Estimates for ideal, clean interfaces

hexagonal VP(10-10)/hexagonal ScB2(10-11) junction; ML-predicted r2SCAN+rVV10; ideal work of separation (W_sep): 2.6 J m-2
cubic TmAu(111)/bcc Li(100) junction; ML-predicted r2SCAN+rVV10; ideal work of separation (W_sep): 1.77 J m-2
hexagonal Ni3N(10-11)/hexagonal Ti2InN(0001) junction; ML-predicted r2SCAN+rVV10; ideal work of separation (W_sep): 4.85 J m-2
Ba(110) in contact with Zr-terminated SrZrO3(010); ML-predicted r2SCAN+rVV10 (remark: this method failed a lab check: a work of adhesion's change between two substrates); separation work: 1.31 J m-2
C40 TaGe2(10-11)/cubic RbI(100) junction; ML-predicted r2SCAN+rVV10 (remark: this method failed a lab check: work of separation); ideal work of separation (W_sep): 0.34 J m-2
rock-salt InTe(110)/TiO2(100) [P4_2/mnm] junction; ML-predicted r2SCAN+rVV10 (remark: this method failed a lab check: work of separation); ideal work of separation (W_sep): 0.51 J m-2
Pm-3n V3Sn(110) on P4/nmm InBi(001); ML-predicted r2SCAN+rVV10; ideal work of separation (W_sep): 2.92 J m-2
1T-PtTe2(0001)/trigonal CaMg2N2(0001) junction; ML-predicted r2SCAN+rVV10 (remark: this method failed a lab check: work of separation); ideal work of separation (W_sep): 0.64 J m-2
tetragonal Hf2Si(101)/orthorhombic Ru2Si(001) junction; ML-predicted r2SCAN+rVV10; ideal work of separation (W_sep): 4.65 J m-2
cubic K2O(111)/hexagonal CaIn2P2(0001) junction; ML-predicted r2SCAN+rVV10; ideal work of separation (W_sep): 0.51 J m-2
orthorhombic SrNbO3(010)/tetragonal CdGeAs2(100) junction; ML-predicted r2SCAN+rVV10 (remark: this method failed a lab check: work of separation); ideal work of separation (W_sep): 1.55 J m-2
Ir(001) in contact with Mo2C(101); ML-predicted r2SCAN+rVV10 (remark: this method has passed no lab check, and failed one on pairs that react); separation work: 5.05 J m-2